Pt<sub>5</sub>Al (space group C2/m), (11-3) surface plane by ML-RPBE -> ΔE<sub>ads</sub>(OH) at the RPBE level 0.13 eV
HfSiS–single-layer PtSe<sub>2</sub> interface by ML-r²SCAN+rVV10 with HSE06 band edges (remark: this method failed a lab check) -> E<sub>c</sub> − E<sub>F</sub> at the interface 0.76 eV
amorphous Ge64La21Ba15 oxynitride with 16% N by ML-r²SCAN+rVV10 (remark: a learned potential made the glass) -> modulus of elasticity 69 GPa
Ta<sub>2</sub>Zn<sub>4</sub>Cd<sub>4</sub>S<sub>6</sub>O<sub>7</sub> (space group P-1) by ML-DFT-r2SCAN -> r2SCAN high-frequency relative permittivity 4.91